Learned estimates of DFT results for possibly hypothetical materials (not first-principles results):

With ML-r²SCAN+rVV10, we obtain for CuAlTe2 (110) with a Sn (101) overlayer (remark: this method failed a lab check) a work of separation per unit area of 0.59 J/m^2.
Calculations on SrBiO3 (10-1) with a ZrOS (110) overlayer with ML-r²SCAN+rVV10 (remark: this method failed a lab check) yield a work of separation per unit area of 1.93 J/m^2.